Approximate values from a learned model for real and hypothetical materials (not first-principles results)

crystal	symmetry	system	functional	antisite pair formation energy (nearby sites) [eV]
VGaAs	Pnma	single Ga ↔ V site swap, charge: 0	ML-r²SCAN	2.32
Ag2Y2ThSe6	P-31m	single Y ↔ Th site swap, charge: 0	ML-r²SCAN	0.23